Output of a DFT surrogate for possibly hypothetical materials (not calculations):

| Crystal | Space group | Method | Mean electron mass [m_e] |
|---|---|---|---|
| orthorhombic As₃In₅S₃ | No. 25 | ML-r2SCAN+rVV10, without spin-orbit coupling, over all directions | 0.107 |